Estimates, from a fitted model

# ML-estimated polycrystalline Young's modulus [GPa]; ML-estimated bulk modulus [GPa]; ML-estimated mean atomic volume [Å³]; ML-estimated hardness [GPa]; ML-estimated highest phonon frequency [cm⁻¹]
Na3InI6, 13.7 12 38.8 0.61 190
H5C6N4F3, 14.2 10 10.49 1.5 3100
LiB3H11As, 16.8 12 10.29 1.5 2500
V0.1Ta0.9C0.994 (Fm-3m, #225), 511 340 10.91 34 710
SnGa7, 51 57 19.91 1.5 190
Al4V2Nb, 232 140 15.23 6.6 410
Ti2AlC0.79N0.21, 274 150 13.66 5.7 660
CoMg2Zn (P4/mmm, #123), 92 73 16.40 3.2 320
Pt2Pr2Zr2O11, 175 160 13.03 9 710
Ca0.95Eu0.05B6, 211 160 10.27 26 1300
Fm-3m Ti0.6W0.4C, 519 310 10.22 35 700
KTeNO2, 32.6 23 18.14 1.4 1100
CaB2, 210 120 12.72 15 730
K6As5, 24.7 19 32.1 1.2 250
NaZrB2RhO7, 156 130 10.56 11 1200
La0.0723Nd0.0046Fe0.4077Si0.5154, 281 170 13.48 12 470
Bi2Ca3 (P-3m1, #164), 47.7 37 33.0 1.2 200
Si4Y5, 118 80 23.2 5.5 340
Ba0.92Ni4Sn4.1Sb7.9, 110 80 23.6 5.0 210
CrNb, 184 200 14.97 5.9 300
Y3V2, 56 59 24.5 1.8 230
Cu4Mn2Y5Si5, 149 100 18.16 6.2 330
Fe2.53Ge1.47N0.86 (I4/mcm, #140), 188 170 11.61 7.4 550
Ti0.12Ta0.88C, 528 340 10.91 30 690